Machine-learning estimates, not calculations

SiC (P63mc), In migration by the vacancy mechanism, 4H, on Si's site, paired with a vacancy of Si, charge 0 | estimated r2SCAN | rate-limiting migration barrier: 5.57 eV
α-Al2O3, Ru_int in the +3 charge state | ML-predicted r2SCAN | energy barrier for diffusion (excluding formation): 4.09 eV